compound; symmetry; functional; direct-transition absorption coefficient α(589 nm) [per μm]
Tl3Y2AsSe6; C2/m; ML-r2SCAN+rVV10 shifted to the HSE06 gap; 10.0
CaMg7Zn4O12; P3m1; ML-r2SCAN shifted to the HSE06 gap; 0.0
Li2SrSnO4; I-42m; ML-r2SCAN shifted to the HSE06 gap; 0.0
C8H8N4O2Mo; Cc; ML-r2SCAN+rVV10 shifted to the HSE06 gap; 0.0
K2LiGaH6; Fm-3m; ML-r2SCAN shifted to the HSE06 gap; 0.0
C6H7N3O2; P21/c; ML-r2SCAN+rVV10 shifted to the HSE06 gap; 0.0
Sr7MgSc14F58; I-42m; ML-r2SCAN shifted to the HSE06 gap; 0.0
MoVO3; Pnma; ML-r2SCAN+U shifted to the HSE06 gap; 4.3